Estimates for ideal, clean interfaces

## cubic YMg(110) on top of rhombohedral NaYS2(10-14)
ML-estimated r²SCAN+rVV10 results
remark: this method failed a lab check: work of separation
ideal work of separation: 0.9 J/m2

## hexagonal SrPd5(11-21) on top of monoclinic ZnV2O6(001)
ML-estimated r²SCAN+rVV10 results
remark: this method failed a lab check: work of separation
ideal work of separation: 1.2 J/m2

## cubic V3Si(110) on top of cubic RuSi(110)
ML-estimated r²SCAN+rVV10 results
remark: this method failed a lab check: work of separation
ideal work of separation: 5.5 J/m2

## Pm-3m LaPd3(111) on P63mc CdBr2(0001)
ML-estimated r²SCAN+rVV10 results
remark: this method failed a lab check: work of separation
ideal work of separation: 0.5 J/m2

## orthorhombic Ba3P4(110) on top of defect chalcopyrite ZnAl2Te4(100)
ML-estimated r²SCAN+rVV10 results
ideal work of separation: 0.6 J/m2

## Cmcm Nb2B3(010) on Fm-3m Pt(110)
ML-estimated r²SCAN+rVV10 results
ideal work of separation: 5.7 J/m2

## cubic Ba3SnO(100) on top of Ruddlesden-Popper Ca3Ti2O7(100)
ML-estimated r²SCAN+rVV10 results
remark: this method failed a lab check: work of separation
ideal work of separation: 1.3 J/m2

## cubic ScAl3(110) on top of hexagonal NbSi2(10-10)
ML-estimated r²SCAN+rVV10 results
ideal work of separation: 2.7 J/m2

## monoclinic ZrSe3(001) on top of tetragonal ScVO4(101)
ML-estimated r²SCAN+rVV10 results
ideal work of separation: 0.4 J/m2

## Pb(111) bonded to rock salt-type LiF(110)
ML-estimated r²SCAN+rVV10 results
remark: this method failed a lab check: a work of adhesion's change between two substrates
ideal work of separation: 0.3 J/m2

## tetragonal Hf3Ge(100) on top of WC-type ZrTe(10-10)
ML-estimated r²SCAN+rVV10 results
ideal work of separation: 1.9 J/m2

## L10 NbIr(101) on top of cubic V3Sb(110)
ML-estimated r²SCAN+rVV10 results
ideal work of separation: 5 J/m2